Estimates from a network trained on simulations for materials that may not exist (not first-principles results).

Formula, Space group, Functional, Absorptance averaged over the solar spectrum in the opaque limit [%]
O4GeN3, P6_3/mmc, ML-DFT (r2SCAN), 78
YScSi2N3, Cm, ML-DFT (r2SCAN), 65